A fitted model's guesses for possibly hypothetical materials (not simulated directly):

Q: What does ML-r2SCAN+rVV10 give for OsRu5Si9 [P2221, No. 17] (temperature: 300)?
A: The r2SCAN-BTE orientationally averaged lattice thermal conductivity at 300 K in the isotopically pure limit is 5.9 W m-1 K-1.

Task: estimate the ML-r²SCAN result for F3Mg [Pnma, No. 62] (T/K = 300).
Answer: isotopically pure lattice thermal conductivity 6.6 W m-1 K-1

Task: estimate the ML-r²SCAN result for Sr3In2P4 [Pnnm] (at 300 K).
Answer: isotopically pure lattice thermal conductivity 2.93 W m-1 K-1

Q: What does ML-r²SCAN give for CsP2RbSn2 [P1, No. 1]?
A: The r2SCAN-BTE orientationally averaged lattice thermal conductivity at 300 K in the isotopically pure limit is 0.66 W m-1 K-1.

Q: What does ML-r²SCAN give for HK5O5Si [C2/m, No. 12] (T/K = 300)?
A: The isotopically pure lattice thermal conductivity is 1.14 W m-1 K-1.

Q: What does ML-r2SCAN+U give for CaO6Sb2 [C2/m, No. 12] (T/K = 300)?
A: The isotopically pure lattice thermal conductivity is 13.1 W m-1 K-1.

Task: estimate the ML-r²SCAN result for CsGaSiO4 [Pna21] (at 300 K).
Answer: isotopically pure lattice thermal conductivity 1.32 W m-1 K-1

Q: What does ML-r²SCAN give for O6Sb2TiZn [Pm, No. 6]?
A: The r2SCAN-BTE orientationally averaged lattice thermal conductivity at 300 K in the isotopically pure limit is 2.05 W m-1 K-1.

Task: estimate the ML-r²SCAN result for B6O12SeSr4 [I-43m, No. 217] (T/K = 300).
Answer: isotopically pure lattice thermal conductivity 2.49 W m-1 K-1

Q: What does ML-r2SCAN+U give for Ca9CuFe3Ge8O32Zn3 [P21, No. 4] (T/K = 300)?
A: The isotopically pure lattice thermal conductivity is 2.17 W m-1 K-1.

Q: What does ML-r2SCAN+rVV10 give for Cd3Se2Te [Fdd2, No. 43] (T/K = 300)?
A: The isotopically pure lattice thermal conductivity is 2.57 W m-1 K-1.

Task: estimate the ML-r²SCAN result for GeO5RbSb [Pna21, No. 33] (T/K = 300).
Answer: isotopically pure lattice thermal conductivity 2.00 W m-1 K-1

Task: estimate the ML-r²SCAN result for Al6O14Zn5 [Cmc21, No. 36].
Answer: r2SCAN-BTE orientationally averaged lattice thermal conductivity at 300 K in the isotopically pure limit 11.0 W m-1 K-1

Task: estimate the ML-r²SCAN result for Mg3CdTe4 [I-42m] (temperature: 300).
Answer: r2SCAN-BTE orientationally averaged lattice thermal conductivity at 300 K in the isotopically pure limit 6.7 W m-1 K-1

Q: What does ML-r²SCAN give for Cd2Na2O3 [P21/c, No. 14]?
A: The r2SCAN-BTE orientationally averaged lattice thermal conductivity at 300 K in the isotopically pure limit is 1.49 W m-1 K-1.

Q: What does ML-r2SCAN+rVV10 give for CoCs2O2 [Ibam, No. 72] (T/K = 300)?
A: The isotopically pure lattice thermal conductivity is 1.14 W m-1 K-1.

Q: What does ML-r²SCAN give for La2MoO6 [P42/mnm, No. 136] (T/K = 300)?
A: The isotopically pure lattice thermal conductivity is 2.53 W m-1 K-1.

Task: estimate the ML-r²SCAN result for O7P2Zr [Pnnm, No. 58] (T/K = 300).
Answer: isotopically pure lattice thermal conductivity 1.99 W m-1 K-1

Q: What does ML-r²SCAN give for MgAlO(AsO4) [P21/c] (at 300 K)?
A: The isotopically pure lattice thermal conductivity is 9.1 W m-1 K-1.

Task: estimate the ML-r2SCAN+D4 result for Lu2SeS2 [R-3m].
Answer: r2SCAN-BTE orientationally averaged lattice thermal conductivity at 300 K in the isotopically pure limit 7.2 W m-1 K-1

Task: estimate the ML-r2SCAN+rVV10 result for BaKNpS4 [I4mm, No. 107] (T/K = 300).
Answer: isotopically pure lattice thermal conductivity 1.05 W m-1 K-1

Task: estimate the ML-r²SCAN result for AgO3Ta [Pnma, No. 62] (T/K = 300).
Answer: isotopically pure lattice thermal conductivity 3.4 W m-1 K-1

Task: estimate the ML-r²SCAN result for NASICON-type O24P6SrTi4 (T/K = 300).
Answer: isotopically pure lattice thermal conductivity 1.45 W m-1 K-1

Q: What does ML-r2SCAN+rVV10 give for GdIO [P4/nmm, No. 129] (T/K = 300)?
A: The isotopically pure lattice thermal conductivity is 5.5 W m-1 K-1.